| crystal | method | remark | result |
|---|---|---|---|
| monoclinic GdNbO4(110) with a cubic BeTe(110) overlayer | ML-r2SCAN+rVV10 with HSE06 band edges | 4f levels left out | barrier height for holes going from BeTe to GdNbO4 2.91 eV |
| rhombohedral Al2O3(0001) with a cubic RbF(100) overlayer | ML-r2SCAN+rVV10 with HSE06 band edges | - | barrier height for holes going from RbF to Al2O3 -1.84 eV |